Q: What does ML-DFT-r2SCAN give for an amorphous SiO2/HfO2 stack with an oxide layer whose cations are 75% molybdenum and 25% gadolinium (remark: a learned potential made the glass; this method failed a lab check; the HfO2 is largely crystalline)?
A: The threshold shift is -0.271 V.